1. CdTe/Hg0.625Zn0.375Te on MgSe0.1875Te0.8125(110): ML-HSE06+SOC (remark: this method failed a lab check) valence-band edge of the first layer above that of the second layer -0.22 eV
2. GdNbO4 (P2/c, monoclinic): ML-DFT (r2SCAN) CBM effective mass 2.62 m_0